| Formula | Symmetry | Theory | nc(589 nm) |
|---|---|---|---|
| Cu2SnSb2Te2S3 | Pnma | ML-r2SCAN+rVV10 shifted to the HSE06 gap | 4.8 |
| Ca2PtO4 | Pbam | ML-r2SCAN shifted to the HSE06 gap | 2.4 |
| RbMgCCl6 | P312 | ML-r2SCAN+U+rVV10 shifted to the HSE06 gap | 1.7 |
| Cs2Mg2SbP | P4mm | ML-r2SCAN+rVV10 shifted to the HSE06 gap | 3.0 |
| Sr4SbTe2Br | I4/mmm | ML-r2SCAN+rVV10 shifted to the HSE06 gap | 2.8 |
| Cs2TiMo3O12 | C2/c | ML-r2SCAN shifted to the HSE06 gap | 2.0 |
| BaSrAs2 | P-6m2 | ML-r2SCAN+rVV10 shifted to the HSE06 gap | 4.2 |
| InTiTaO6 | P-31c | ML-r2SCAN shifted to the HSE06 gap | 2.1 |
| Tl2MnZrS4 | C2/c | ML-r2SCAN shifted to the HSE06 gap | 3.3 |
| NaZnP | P-6m2 | ML-r2SCAN+rVV10 shifted to the HSE06 gap | 2.7 |
| Ca3NaTaO6 | P-1 | ML-r2SCAN shifted to the HSE06 gap | 1.9 |
| La6Ge3S14 | P3 | ML-r2SCAN shifted to the HSE06 gap | 2.8 |
| La2ZnSnS5 | Cmc21 | ML-r2SCAN shifted to the HSE06 gap | 3.2 |
| Gd3SbTe5Se | R-3m | ML-r2SCAN shifted to the HSE06 gap + spin-orbit coupling | 4.2 |
| Na2AlTaO5 | Cc | ML-r2SCAN shifted to the HSE06 gap | 1.8 |
| TlNdTe2 | R-3m | ML-r2SCAN+rVV10 shifted to the HSE06 gap | 3.5 |